Surrogate-model predictions

Fm-3m Li2O(111) on Pnma GdScO3(100); ML-estimated r2SCAN+rVV10; work of separation W_sep 0.9 J/m^2